Output of a DFT surrogate (not calculations):

compound  space group  system  functional  remark  result
SrIn3Ga2  Immm, orthorhombic  (100) surface  ML-DFT (r2SCAN)  -  r2SCAN E_ad(HCOO) -2.55 eV
Al0.125Ga0.875As0.5625Sb0.4375–AlSb0.625As0.375 heterointerface on InAs(001)  -  -  ML-HSE06 with spin–orbit coupling  this method failed a lab check  VBO (Al0.125Ga0.875As0.5625Sb0.4375 − AlAs0.375Sb0.625) 0.38 eV